ZnMo6Te6 (space group P-6) by ML-HSE06 -> predicted bandgap energy 0.00 eV
amorphous Ta19Se81 by ML-r²SCAN (remark: a learned potential made the glass) -> static dielectric constant ε$_0$ 12.7
SrMn$_2$V$_2$O$_8$ (space group I4$_1$/acd) by ML-r2SCAN+U -> CBM effective mass 13.0 m₀
Sr3Ca4Ti3O11 (space group Pmm2) by ML-r2SCAN+rVV10 -> predicted bandgap energy 0.00 eV
SrCaAsP (space group P$\bar{6}$m2) by ML-r2SCAN+rVV10 -> m$_h$ 0.57 m₀
Ag$_3$BTe$_3$(10$\bar{1}$) surface (space group C2/c) by ML-r²SCAN -> surface energy σ 0.15 J m⁻²
amorphous N38Ta36La26 oxide by ML-r2SCAN with HSE06's shift (remark: a learned potential made the glass; this method failed a lab check) -> predicted Tauc gap 4.38 eV
a-Si$_{0.7}$Al$_{0.3}$O$_{1.85}$ gate dielectric on 1L MoS$_2$ by ML-r2SCAN with hybrid band edges (remark: a learned potential made the glass; this method failed a lab check) -> conduction-band offset ΔE$_c$ (Si$_{0.7}$Al$_{0.3}$O$_{1.85}$ relative to MoS$_2$) 2.85 eV
ZnF$_2$ (110) (rutile structure)/Ta (110) interface by ML-r2SCAN+rVV10 (remark: this method failed a lab check) -> work of separation W$_{sep}$ 1.40 J m⁻²
Cu$_6$Mg$_3$Ge(010) surface (space group P2$_1$/m) by ML-r²SCAN -> work function φ 4.25 eV
Fe$_2$HfAg(221) surface (space group Fm$\bar{3}$m) by ML-r²SCAN -> work function φ 3.97 eV
LuScAl2O6 (space group Pmn21), (212) surface, from the bulk band edges by ML-r²SCAN -> VBM depth below vacuum 7.20 eV